Estimates for ideal, clean interfaces

Imma BaAg2(011) on Fm-3m LaMg3(111) was studied in surrogate r2SCAN+rVV10, where its work of separation equals 1.4 J/m². W (110) on a Nb2C (01−11) (anti-CdI2 structure) substrate was studied in surrogate r2SCAN+rVV10 (remark: this method has passed no lab check, and failed one on pairs that react), where its work of separation equals 4.8 J/m².